Machine-learning estimates, not calculations

Crystal; Space group; Case; Functional; Result
β-Ga2O3; C2/m; Si_Ga-C_i pair; surrogate HSE06; binding energy in the neutral charge state 0.16 eV
wurtzite gallium nitride; -; S atom occupying a N lattice site adjacent to the vanadium interstitial; ML-HSE06; complex binding energy for neutral pair from neutral constituents (> 0 is attractive) 0.2 eV
rutile SnO2; P42/mnm; Be on Sn's site next to Te on O's site; ML-predicted HSE06; energy gain upon Be_Sn(-1) + Te_O(0) → Be_Sn–Te_O(-1) 2.27 eV
tetragonal SrTiO3; I4/mcm; substitutional Mg on the Ti sublattice beside Fe replacing a Sr atom; ML-HSE06; fixed-charge binding energy (q = +1) 0.4 eV
cubic BAs; F-43m; 1NN complex of Hf at a site normally held by B with substitutional Ge on the B site; ML-predicted HSE06; neutral binding energy -0.31 eV
wurtzite AlN; -; Li_Al-N_i complex; ML-predicted HSE06; fixed-charge binding energy (q = +3) 2.9 eV
zinc-blende GaSb; -; Al on Ga's site next to F on Sb's site; ML-predicted HSE06; binding energy associated with Al_Ga(0) + F_Sb(-2) → Al_Ga–F_Sb(-2) 0.54 eV
h-BN; -; Mo_B-H_i pair; surrogate HSE06; binding energy associated with Mo_B(+1) + H_i(-1) → Mo_B–H_i(0) 2.96 eV